Within ML-r2SCAN+rVV10 with HSE06 band edges, the Pt3Sn(111)/monolayer germanium monosulfide junction (remark: this method failed a lab check) is found to have an Ec − EF at the interface of 1.18 eV.
The gallium–titanium anti-site defect pair in Ti3GaC2 MAX phase (charge: 0) was studied in ML-r²SCAN, where its E_f (close antisite pair) equals 4.54 eV.
Rb3K2TlBr6 (P-1) was studied in ML-r2SCAN+rVV10, where its electron band mass equals 0.91 m_0.
rhombohedral Ba4Sr4Ga2Cu2Sb3 (R3m, #160) was studied in ML-r2SCAN+rVV10, where its ħω_p equals 1.45 eV.